Machine-learning estimates, not calculations

3C-SiC [F-43m], first-neighbour pair formed by one B atom in place of a host C atom and the Cr-on-C substitution / ML-predicted HSE06 / energy released by the reaction B_C(-1) + Cr_C(0) → B_C–Cr_C(-1): 0.25 eV
wurtzite BeO [P63mc], In substituting for Be with one Re atom in place of a host Be atom as its nearest neighbour / ML-estimated HSE06 / fixed-charge binding energy for In_Be(-1) + Re_Be(0) → In_Be–Re_Be(-1): 1.66 eV
fluorite CaF2, nearest-neighbor pair of a Zr_Ca substitution and P substituting for Ca / ML-estimated HSE06 / binding energy with the Fermi level at mid-gap: 0.07 eV
cubic GaP, In-on-Ga substitution adjacent to Mo on the Ga sublattice / ML-estimated HSE06 / binding energy (positive if they attract) (In_Ga(0) + Mo_Ga(+1) → In_Ga–Mo_Ga(+1)): 0.09 eV
diamond cubic Si, complex of Ag at a Si site and Zn replacing a Si atom / ML-estimated HSE06 / neutral binding energy: 1.8 eV
zinc-blende ZnSe, nearest-neighbour configuration of one Al atom in place of a host Zn atom and B at a site normally held by Zn / estimated HSE06 / binding energy (positive if they attract) (Fermi level at mid-gap): -0.23 eV
β-Si3N4, 1NN complex of a single K interstitial with interstitial Mn / ML-estimated HSE06 / binding energy of the -1 complex: 1.06 eV
cubic Y2O3, Y vacancy beside Li at an Y site / surrogate HSE06 / association energy for Li_Y(-2) + v_Y(-3) → Li_Y–v_Y(-5): -1.4 eV
alpha-Al2O3, substitutional Nb on the Al site and C occupying one Al site on neighbouring sites / ML-predicted HSE06 / binding energy associated with C_Al(0) + Nb_Al(+1) → C_Al–Nb_Al(+1): 1.65 eV
hexagonal BN, Mg on the B sublattice directly beside one Zr atom in place of a host B atom / ML-predicted HSE06 / energy lowering upon pairing, Mg_B(-1) + Zr_B(+1) → Mg_B–Zr_B(0): 1.58 eV
zinc-blende GaSb [F-43m], F-on-Sb substitution immediately neighbouring Be at a site normally held by Ga / ML-predicted HSE06 / complex binding energy for total charge +1: 0.65 eV
β-Ga2O3, Fe at a Ga site paired with P at a Ga site / surrogate HSE06 / neutral complex dissociation energy: 0.42 eV
monoclinic HfO2 [P21/c], K_Hf-Li_i pair / ML-HSE06 / energy gain upon K_Hf(0) + Li_i(+1) → K_Hf–Li_i(+1): 0.41 eV
wurtzite AlN [P63mc], nearest-neighbour configuration of a single Mn atom replacing Al and one Ag atom in place of a host Al atom / estimated HSE06 / charge-neutral pair binding energy: 1.19 eV
cuprite Cu2O, As_O-Sn_Cu pair / estimated HSE06 / energy gain upon As_O(0) + Sn_Cu(+1) → As_O–Sn_Cu(+1): 0.6 eV
Hf0.5Zr0.5O2 in hafnia's polar orthorhombic form, with Hf and Zr in alternate (001) planes, Sb at a site normally held by Zr in the first coordination shell of interstitial C / ML-HSE06 / binding energy evaluated at the conduction band's bottom: 0.18 eV